Ba₂Zn₂Al₆Si₃ (space group I4mm, tetragonal) by ML-r2SCAN → lowest plasma frequency 1.80 eV
LaRu₂In₂Ge (space group Cmcm, orthorhombic) by ML-r2SCAN → lowest plasma frequency 2.65 eV
Gd₂YZn₃Ni₆ (space group R3m, rhombohedral) by ML-r2SCAN → lowest plasma frequency 3.06 eV
Mg₄Ta₂FeAg₁₂Rh₂ (space group Cmmm, orthorhombic) by ML-r2SCAN → lowest plasma frequency 2.55 eV
La₂In₈Ga (space group P4/mmm, tetragonal) by ML-r2SCAN → lowest plasma frequency 4.24 eV
Be6RhPt5 (space group C2/m) by ML-r2SCAN → lowest plasma frequency 5.48 eV
SrCoPt2Si2 (space group Pmmm) by ML-r2SCAN → lowest plasma frequency 2.46 eV
LaTiTaB2 (space group I-4m2) by ML-r2SCAN → lowest plasma frequency 2.65 eV
ordered InSe₀.₇₅S₀.₂₅ (space group Cmmm, orthorhombic) by ML-r2SCAN → lowest plasma frequency 4.76 eV
ScAl8 (space group I4/mmm) by ML-r2SCAN → lowest plasma frequency 5.86 eV
YPd₅Pt₂ (space group Immm, orthorhombic) by ML-r2SCAN → lowest plasma frequency 3.64 eV
V₂Fe₅Mo₃As₅C₅ (space group P1, triclinic) by ML-r2SCAN → lowest plasma frequency 1.35 eV
PdMg₂Ga₃ (space group Pmc2₁, orthorhombic) by ML-r2SCAN → lowest plasma frequency 4.15 eV
Ni₆Co₈Si (space group R3̄, rhombohedral) by ML-r2SCAN → lowest plasma frequency 4.43 eV
SrNiBi2 (space group C2/m) by ML-r²SCAN+rVV10 → lowest plasma frequency 1.83 eV
Sn₃Cd₂Se₂ (space group R3̄m, rhombohedral) by ML-r2SCAN → lowest plasma frequency 2.01 eV